Output of a DFT surrogate for possibly hypothetical materials.

Ni₃CaO₄ (Cm) / ML-r²SCAN / phonon free energy at 100 K 61.7 meV atom⁻¹
YDyBa₃S₆ (R-3c) / ML-r²SCAN+rVV10 / phonon free energy at 100 K 25.5 meV atom⁻¹